Rough figures, taken from calculations and perturbed at random.

Based on approximate PBE0, the binding energy of the complex (La_Zr⁰ + Y_Hf⁰ ⇌ (La_Zr–Y_Hf)⁰, positive if bound) for the Y_Hf-La_Zr associate in monoclinic ordered Hf0.5Zr0.5O2 (Pc, ordered alloy phase) is estimated at about 0.4 eV.
In approximate HSE06, the binding energy of the complex (Fermi level at the host's own trapped electron's level, positive if bound) associated with a vacancy of O next to interstitial H in ZrSiO4 (I41/amd) is about 0.8 eV.
In approximate r2SCAN, the binding energy of the complex (Sb_Si⁺¹ + Va_Si⁰ ⇌ (Sb_Si–Va_Si)⁺¹, positive if bound) associated with Sb on Si's site next to a vacancy of Si in diamond cubic Si (Fd-3m) is 0.8 eV.
If approximate HSE06 is used for C on N's site next to C on N's site in wurtzite AlN (P63mc), the resulting binding energy of the complex (C_N⁻¹ + C_N⁰ ⇌ (C_N–C_N)⁻¹, positive if bound) is about 0.6 eV.
Here the binding energy of the complex (p-type limit, EF = Ev, positive if bound) for the H_i-N_P associate in gallium phosphide is given by approximate HSE06 as 1.3 eV.
For the Y_Hf-Sr_Hf associate in monoclinic hafnium oxide (P21/c), the binding energy of the complex (n-type limit, EF = Ec, positive if bound) at the approximate HSE06 level of theory is about -0.07 eV.
If approximate HSE06 is used for the Mg_Ga-In_Ga associate in monoclinic gallium oxide, the resulting binding energy of the complex (n-type limit, EF = Ec, positive if bound) is about 0.36 eV.
Applied to the Li_Ga-Li_Ga associate in monoclinic gallium oxide (remark: the host may rearrange around Li_Ga–Li_Ga(+2)), approximate HSE06 gives the binding energy of the complex (Fermi level at the host's own trapped hole's level, positive if bound) as 1.8 eV.
With exchange and correlation described by approximate PBE0, the binding energy of the complex (Nb_Zr⁻¹ + F_i⁻¹ ⇌ (Nb_Zr–F_i)⁻², positive if bound) for the F_i-Nb_Zr associate in baddeleyite (zirconia) (remark: Nb_Zr–F_i can rearrange into a lower defect; F_i can rearrange into a lower defect) is about -0.1 eV.
Entry for the Va_La-N_O associate in hexagonal lanthanum oxide (P-3m1): approximate r2SCAN binding energy of the complex (N_O⁰ + Va_La⁻³ ⇌ (N_O–Va_La)⁻³, positive if bound) = about 0.49 eV.
The approximate HSE06 number for the binding energy of the complex (p-type limit, EF = Ev, positive if bound) of the H_i-Ga_Ge associate in germanium is about 0.3 eV.
When the N_O-F_O associate in zircon (ZrSiO4) is treated with approximate HSE06, the binding energy of the complex (F_O⁺¹ + N_O⁺¹ ⇌ (F_O–N_O)⁺², positive if bound) is about -0.1 eV.
